Surrogate-model predictions

zinc-blende BAs, Na interstitial paired with a single La atom replacing B at nearest-neighbour distance; ML-estimated HSE06; binding energy of the pair in charge state +1 0.39 eV
monoclinic ZrO2, Ca occupying one Zr site next to one Mg atom in place of a host Zr atom; ML-HSE06 (remark: shallow levels aren't counted); -2/-4 thermodynamic level (from VBM) 2.05 eV
beta-Ga2O3, N_O substitution next to Se at an O site; ML-HSE06 (remark: shallow levels aren't counted); ε(+4/+3) − E_V 0.55 eV
HfO2 (Pca21), Ta_Hf-Cu_i pair; ML-HSE06 (remark: shallow levels aren't counted); (-2/-3) level measured from the valence band maximum 5.29 eV
θ-Al2O3 (C2/m), C substituting for O next to an Al atom at an interstitial site; ML-predicted HSE06; binding energy (positive if they attract) (C_O(-2) + Al_i(+1) → C_O–Al_i(-1)) 2.64 eV
GaN, interstitially diffusing O with charge +2, wurtzite; surrogate r2SCAN; migration enthalpy 1.87 eV
SiGe, ordered as zinc blende (the real alloy is random), complex of the N-on-Si substitution and Se occupying one Si site at nearest-neighbour separation; ML-predicted HSE06; binding energy (positive if they attract) (Fermi level at mid-gap) 0.88 eV
GaP (F-43m), vacancy-mediated Br diffusion, zinc-blende, on P's site, paired with a vacancy of P, charge -1; ML-r2SCAN; migration enthalpy 2.96 eV
silicon, vacancy-mediated Zr_Si (V_Si partner) [-2]; estimated HSE06; migration barrier 2.35 eV
zinc-blende GaAs, missing arsenic atom paired with an extra, interstitial lithium atom; ML-estimated HSE06; binding energy (positive if they attract) (v_As(-1) + Li_i(+1) + 2 e⁻ → v_As–Li_i(-2)) 0.98 eV
wurtzite BeO (P63mc), 1NN complex of the Ag_Be substitutional defect with In occupying one Be site; ML-estimated HSE06 (remark: shallow levels aren't counted); 0/-2 level, VBM-referenced 7.65 eV
cubic diamond (carbon), complex of substitutional sulfur and substitutional vanadium; ML-HSE06; complex binding energy for (S_{C}–vanadium_{C})⁰ formed from S_{C}⁰ + vanadium_{C}⁰ (positive if bound) 2.24 eV
α-quartz SiO2, Na at a site normally held by Si immediately neighbouring N at a site normally held by O; ML-predicted HSE06; complex binding energy, N_O(+1) + Na_Si(+1) → N_O–Na_Si(+2) 4.36 eV
zinc-blende InP, molybdenum substituting for indium next to nitrogen in place of one phosphorus atom; surrogate HSE06; charge-conserving binding energy for Mo_In(+1) + N_P(0) → Mo_In–N_P(+1) 0.36 eV
rutile SnO2, nearest-neighbour pair of the Al-on-Sn substitution and Si substituting for Sn; estimated HSE06; binding energy for Al_Sn(+1) + Si_Sn(+1) → Al_Sn–Si_Sn(+2) 0.4 eV
diamond-cubic Ge (Fd-3m), Au_Ge-P_Ge complex; ML-predicted HSE06; binding energy when E_F lies at mid-gap 0.7 eV
CdTe (F-43m), +4 state of Ge(i), zinc-blende; surrogate r2SCAN; long-range migration barrier 1.26 eV
hexagonal La2O3 (P-3m1), first-neighbour pair formed by one N atom in an interstitial position and one Mn atom in an interstitial position; surrogate HSE06 (remark: shallow levels aren't counted); ε(0/-1) above the valence band maximum 3.9 eV
Ru, H_Ru with a neighbouring V_Ru, hcp; surrogate r2SCAN; long-range migration barrier 1.14 eV
4H-SiC, substitutional Hf on the C sublattice paired with substitutional Te on the Si sublattice; ML-predicted HSE06; defect-pair binding energy for Hf_C(0) + Te_Si(+2) → Hf_C–Te_Si(+2) 0.75 eV
wurtzite AlN, single Ga atom replacing N immediately neighbouring substitutional Ca on the Al site; ML-estimated HSE06 (remark: shallow levels aren't counted); transition level above valence band (+5/+4) 0.15 eV
ZnO, +2 state of Mo on interstitial sites, wurtzite; ML-HSE06; migration energy 0.98 eV
beta-Si3N4 (P63/m), complex of bromine at a nitrogen site and indium substituting for silicon; ML-predicted HSE06; equilibrium binding energy at mid-gap 1.63 eV
Hf0.5Zr0.5O2 in hafnia's polar orthorhombic form, with Hf and Zr in alternate (001) planes, complex of Y at a site normally held by Hf and a single Na interstitial at nearest-neighbour separation; ML-predicted HSE06; pair binding energy (Y_Hf(-1) + Na_i(-1) → Y_Hf–Na_i(-2)) 0.11 eV